Estimates, from a fitted model

For each compound: ML-estimated modulus of compression [GPa]; ML-estimated highest zone-center phonon frequency [cm⁻¹]; ML-estimated thermal conductivity κ [W m⁻¹ K⁻¹]
LuBO, 174, 896, 19
H2PtO3, 109, 2009, 8
LaIr0.49Ni4.51, 148, 283, 25
P2Ni3Se8, 29.2, 490, 3.0
Co4 O9 Sb2, 169, 727, 5.5
Li1 Mn2 Si3, 114, 476, 5.8
Ge1 Se4 Zn2, 44.7, 274, 2.7
Gd2 K1 O6 V1, 85, 852, 2.3
Ba1 In3, 34.7, 139, 13
Mg3 N16 Si1 Sn9 Sr1, 151, 825, 7.4
Eu1 In3 (space group Pm3̄m), 48.0, 147, 26
Bi5 Cl1 O7, 40.5, 616, 1.0
Co2 Cu1 S3, 103, 384, 7.0
C1 F1 Gd1 O3, 112, 1406, 3.2
TaN2, 355, 825, 29
Zr₂.₈₆N₃.₅₁O₀.₄₉, 220, 712, 5.6